Neural-network predictions for real and hypothetical materials (not calculations):

We ran ML-r²SCAN on SrNiZrSbP in P4/nmm and found that its plasma frequency is 2.17 eV.